Estimates for ideal, clean interfaces

## scheelite-type SrZnF$_4$(112) on rhombohedral Ba$_2$PCl(0001)
surrogate r2SCAN+rVV10 results
work of interfacial separation: 0.6 J/m^2

## Pb(001) deposited on B-terminated TaB$_2$(0001)
surrogate r2SCAN+rVV10 results
remark: this method has passed no lab check, and failed one on pairs that react
work of separation (WoS): 1.29 J/m^2

## fcc Pd(100) on tetragonal WB(001)
surrogate r2SCAN+rVV10 results
work of interfacial separation: 4.27 J/m^2

## Cu$_3$Au(111) deposited on WSi$_2$(110)
surrogate r2SCAN+rVV10 results
remark: this method has passed no lab check, and failed one on pairs that react
work of separation (WoS): 3.16 J/m^2

## C15 ScNi$_2$(111) on tetragonal Ba$_2$SnO$_4$(001)
surrogate r2SCAN+rVV10 results
remark: this method failed a lab check: work of separation
work of interfacial separation: 1.79 J/m^2

## B2 HoMg(100) on cubic MnSe(100)
surrogate r2SCAN+rVV10 results
remark: this method failed a lab check: work of separation
work of interfacial separation: 2.2 J/m^2

## cubic ZnSe(110) on orthorhombic PbZrO$_3$(100)
surrogate r2SCAN+rVV10 results
work of interfacial separation: 0.66 J/m^2

## Tl(0001) deposited on NiGe(111)
surrogate r2SCAN+rVV10 results
remark: this method has passed no lab check, and failed one on pairs that react
work of separation (WoS): 1.19 J/m^2

## hexagonal Ru$_2$B$_3$(10$\bar{1}$0) on tetragonal CrO$_2$(100)
surrogate r2SCAN+rVV10 results
work of interfacial separation: 2.69 J/m^2

## antiperovskite K$_3$AuO(100) on tetragonal SrMoO$_4$(112)
surrogate r2SCAN+rVV10 results
work of interfacial separation: 0.52 J/m^2

## C2/m TaAs2(20-1) on I-4 BAsO4(100)
surrogate r2SCAN+rVV10 results
remark: this method failed a lab check: work of separation
work of interfacial separation: 0.36 J/m^2

## bcc Cr(110) on tetragonal Nb$_4$N$_5$(100)
surrogate r2SCAN+rVV10 results
work of interfacial separation: 3.35 J/m^2

## β′-NbRu(101) on D0a TaNi$_3$(100)
surrogate r2SCAN+rVV10 results
work of interfacial separation: 4.93 J/m^2

## Pnma Nb2C(100) on P-4m2 AlInAs2(001) [zincblende (100)]
surrogate r2SCAN+rVV10 results
remark: this method failed a lab check: work of separation
work of interfacial separation: 2.59 J/m^2

## tetragonal PbTiO$_3$(210) on orthorhombic SrZrO$_3$(001)
surrogate r2SCAN+rVV10 results
work of interfacial separation: 1.75 J/m^2

## orthorhombic YGe$_3$(001) on cubic YP(100)
surrogate r2SCAN+rVV10 results
work of interfacial separation: 1.03 J/m^2

## Fm-3m Co2MnAl(111) on I4/mcm TlInSe2(100)
surrogate r2SCAN+rVV10 results
remark: this method failed a lab check: work of separation
work of interfacial separation: 1.81 J/m^2

## WC-type MoP(10$\bar{1}$0) on cubic BeS(110)
surrogate r2SCAN+rVV10 results
remark: this method failed a lab check: work of separation
work of interfacial separation: 0.33 J/m^2

## La(001) deposited on BaWO$_4$(101)
surrogate r2SCAN+rVV10 results
remark: this method failed a lab check: a work of adhesion's change between two substrates
work of separation (WoS): 0.8 J/m^2

## WC-type ZrTe(10$\bar{1}$1) on monoclinic Cu$_2$SiS$_3$(010)
surrogate r2SCAN+rVV10 results
remark: this method failed a lab check: work of separation
work of interfacial separation: 1.88 J/m^2

## I4/mmm Pt2Si(101) on I4/mmm Tb2O2Te(102)
surrogate r2SCAN+rVV10 results
remark: this method failed a lab check: work of separation
work of interfacial separation: 1.38 J/m^2

## FeB-type ZrGe(001) on trigonal AgScSe$_2$(0001)
surrogate r2SCAN+rVV10 results
remark: this method failed a lab check: work of separation
work of interfacial separation: 1.76 J/m^2

## Pm-3m HfRu(110) on Pnma Ni2Si(101)
surrogate r2SCAN+rVV10 results
work of interfacial separation: 4.2 J/m^2

## cubic PtAl(110) on cubic RhSi(100)
surrogate r2SCAN+rVV10 results
work of interfacial separation: 3.01 J/m^2

## hexagonal WC(10$\bar{1}$1) on orthorhombic Ag$_2$O$_3$(010)
surrogate r2SCAN+rVV10 results
remark: this method failed a lab check: work of separation
work of interfacial separation: 7.81 J/m^2

## Pb(111) deposited on WC-terminated W$_2$C(110)
surrogate r2SCAN+rVV10 results
remark: this method has passed no lab check, and failed one on pairs that react
work of separation (WoS): 1.93 J/m^2

## cubic Fe(110) on rhombohedral KNdTe$_2$(10$\bar{1}$4)
surrogate r2SCAN+rVV10 results
remark: this method failed a lab check: work of separation
work of interfacial separation: 1.31 J/m^2

## cubic Pd$_3$Sn(111) on hexagonal Zn(0001)
surrogate r2SCAN+rVV10 results
work of interfacial separation: 2.03 J/m^2

## cubic Ni$_3$Ge(100) on tetragonal ZrO$_2$(101)
surrogate r2SCAN+rVV10 results
remark: this method failed a lab check: work of separation
work of interfacial separation: 1.94 J/m^2

## TiO$_2$(100) (P4$_2$/mnm) on cubic SrS(100)
surrogate r2SCAN+rVV10 results
work of interfacial separation: 0.42 J/m^2

## trigonal BeF$_2$(10$\bar{1}$0) on rhombohedral IrF$_3$(10$\bar{1}$1)
surrogate r2SCAN+rVV10 results
work of interfacial separation: 1.39 J/m^2

## orthorhombic Cu$_3$Sn(021) on cubic Fe(100)
surrogate r2SCAN+rVV10 results
work of interfacial separation: 3.04 J/m^2